Estimates from a network trained on simulations for materials that may not exist (not first-principles results).

- interface of YInO3 with LaGa0.75Sc0.25O3 grown on LaGa0.75Sc0.25O3(001): an ML model of a dielectric-dependent hybrid + SOC (remark: this method failed a lab check) E_c(LaGa0.75Sc0.25O3) - E_c(YInO3) 1.34 eV
- interface of β-(Al0.125Ga0.875)2O3 with β-Al0.75In0.5Ga0.75O3 grown on β-Al0.25In0.25Ga1.5O3(010): an ML model of a dielectric-dependent hybrid + SOC (remark: this method failed a lab check) E_c(β-Al0.75In0.5Ga0.75O3) - E_c(β-Al0.25Ga1.75O3) -0.22 eV
- interface of LaScO3 with PbZrO3 grown on LaIn0.5Lu0.5O3(001): an ML model of a dielectric-dependent hybrid + SOC (remark: this method failed a lab check) E_c(PbZrO3) - E_c(LaScO3) -1.90 eV
- interface of β-Ga2O3 with β-Al1.25In0.5Ga0.25O3 grown on β-Al0.25Ga1.75O3(010): an ML model of a dielectric-dependent hybrid + SOC (remark: this method failed a lab check) E_c(β-Al1.25In0.5Ga0.25O3) - E_c(β-Ga2O3) 0.37 eV
- interface of Sr0.5Pb0.5Zr0.5Hf0.5O3 with BaSnO3 grown on BaSnO3(001): an ML model of a dielectric-dependent hybrid + SOC (remark: this method failed a lab check) E_c(BaSnO3) - E_c(Sr0.5Pb0.5Zr0.5Hf0.5O3) -2.61 eV
- CaHfO3/La0.5Y0.5Al0.25Sc0.75O3 on YInO3(001): an ML model of a dielectric-dependent hybrid + SOC (remark: this method failed a lab check) E_c(La0.5Y0.5Al0.25Sc0.75O3) - E_c(CaHfO3) 0.17 eV
- interface of β-(Al0.75Ga0.25)2O3 with β-AlIn0.5Ga0.5O3 grown on β-Ga2O3(−201): an ML model of a dielectric-dependent hybrid + SOC (remark: this method failed a lab check) E_c(β-AlIn0.5Ga0.5O3) - E_c(β-Al1.5Ga0.5O3) -0.93 eV
- interface of BaZrO3 with Ba0.5Sr0.5ZrO3 grown on Sr0.5Pb0.5SnO3(001): an ML model of a dielectric-dependent hybrid + SOC (remark: this method failed a lab check) E_c(Ba0.5Sr0.5ZrO3) - E_c(BaZrO3) 0.23 eV
- interface of LaScO3 with LaGaO3 grown on BaTiO3(001): an ML model of a dielectric-dependent hybrid + SOC (remark: this method failed a lab check) E_c(LaGaO3) - E_c(LaScO3) -0.75 eV
- interface of Sr0.5Pb0.5Sn0.75Ti0.25O3 with K0.5Ag0.5NbO3 grown on SrTiO3(001): an ML model of a dielectric-dependent hybrid + SOC (remark: this method failed a lab check) E_c(K0.5Ag0.5NbO3) - E_c(Sr0.5Pb0.5Sn0.75Ti0.25O3) -1.71 eV
- SrSn0.25Ti0.75O3/SrSnO3 on PbZr0.75Sn0.25O3(001): an ML model of a dielectric-dependent hybrid + SOC (remark: this method failed a lab check) E_c(SrSnO3) - E_c(SrSn0.25Ti0.75O3) -0.23 eV
- interface of SrZr0.75Ti0.25O3 with PbSnO3 grown on GdScO3(001): an ML model of a dielectric-dependent hybrid + SOC (remark: this method failed a lab check) E_c(PbSnO3) - E_c(SrZr0.75Ti0.25O3) -0.82 eV